orthorhombic Ba8 I1 P5 (space group No. 73) / ML-HSE06+D3 / predicted band-gap energy 1.63 eV
tetragonal As2 Ba1 N4 (space group No. 97) / ML-hybrid DFT (HSE06) / predicted band-gap energy 3.58 eV